ML-RPBE predicts that Mo₃GaSi₅ (001) in P2 has an adsorption energy of O by RPBE of -0.54 eV. ML-r2SCAN with HSE06 band edges gives a Pr-on-O substitution (Pr_O) in Na₆UMo₄O₁₈ in P1̄ (remark: further charges may be stable; 4f levels left out) a transition level above valence band (+1/0) of 3.25 eV. ML-r2SCAN+D3 predicts that amorphous germanium-silicon-selenium-sulfur (20 at.% Ge, 15 at.% Si, 14 at.% Se and 51 at.% S) (remark: a learned potential made the glass) has a formation energy of -0.40 eV/atom. ML-r2SCAN+rVV10 gives the (01-18) surface of Hf4CAs3 in R-3m a work function of 3.79 eV. ML-DFT-HSE06 predicts that Sr₃Nb₂As₄ in C2/c has a formation energy of -0.95 eV/atom. ML-r2SCAN+rVV10 gives AgIn₅Se₈ (001)/AlGaN₂ (100) [wurtzite (11-20)] (remark: this method failed a lab check) a work of separation of 0.70 J/m². ML-r2SCAN+rVV10 with HSE06 band edges gives a cubic ZrO₂ (111)/FeSe₂ (001) junction a valence offset (film less substrate) of -2.63 eV. ML-HSE06 with spin–orbit coupling predicts that the Si₀.₆₈₇₅Ge₀.₃₁₂₅/Si₀.₉₃₇₅Sn₀.₀₆₂₅ heterojunction grown on In₀.₃₇₅Ga₀.₆₂₅As(001) (remark: this method failed a lab check) has a hole barrier from the first layer into the second of 0.09 eV.